Surrogate-model predictions

Calculations on a complex of a Na-for-Si substitution and a Ta-for-Zr substitution in zircon (ZrSiO4) with ML-estimated hybrid DFT (HSE06) (remark: shallow levels aren't counted) yield a (-1/0) thermodynamic transition level above the valence band edge of 2.05 eV.
Calculations on a complex of a Ga-for-Sn substitution and a Si-for-Sn substitution in romarchite (SnO) with ML-hybrid DFT (HSE06) yield an Eb (positive = bound) for Ga_Sn (q = -1) + Si_Sn (q = 0) -> (Ga_Sn-Si_Sn) (q = -1) of 0.07 eV.
With ML-hybrid DFT (HSE06), we obtain for Ga on Si's site next to interstitial N in α-quartz SiO2 [P3221] an Eb (positive = bound) for Ga_Si (q = 0) + N_i (q = +2) -> (Ga_Si-N_i) (q = +2) of 1.86 eV.
With estimated hybrid DFT (HSE06), we obtain for a complex of an As-for-O substitution and a W-for-Ge substitution in rutile GeO2 an Eb (positive = bound) for As_O (q = -1) + W_Ge (q = 0) -> (As_O-W_Ge) (q = -1) of 0.65 eV.